the RuAl(110)/ML Sb$_2$Te$_3$ junction was studied in ML-r2SCAN+rVV10 with HSE06 band edges (remark: this method failed a lab check), where its n-type Schottky barrier height equals -0.14 eV.
Within ML-r2SCAN+rVV10 with HSE06 band edges, monolayer HfSe2 on Mo(111) (remark: this method failed a lab check) is found to have an n-type Schottky barrier height of 0.21 eV.